Learned estimates of DFT results for known or invented materials.

We ran ML-r2SCAN meta-GGA on Sr2InAlO5 in Ima2 (at 300 K) and found that its lattice thermal conductivity κ_pure of isotopically pure material is 2.66 W/(m·K). When AgPO4 in C2/c is calculated with ML-r2SCAN meta-GGA, the effective mass of electrons is 4.3 m_0. We ran ML-r2SCAN+U on BeMo2O4 in Pnma and found that its K0 is 197 GPa. When monolayer WSe2 on HfN(100) is calculated with ML-r2SCAN+rVV10, the work of separation without relaxation is 1.15 J/m^2. When SnGe6C in I-42m is calculated with ML-HSEsol, the predicted band gap is 0.10 eV. We ran ML-r2SCAN+rVV10 on SrMnGaP in P4/nmm and found that its ωp is 3.92 eV. When melt-quenched amorphous Zr0.45Si0.34Y0.21Ox is calculated with ML-r2SCAN+rVV10 (remark: a learned potential made the glass), the elastic modulus is 107 GPa. When a V_O center in Hf3Ti3Tl4Pb4O18 in P1 is calculated with ML-DD-RSH-CAM (remark: further charges may be stable), the charge-state transition level (+/0) referenced to the VBM is 2.39 eV.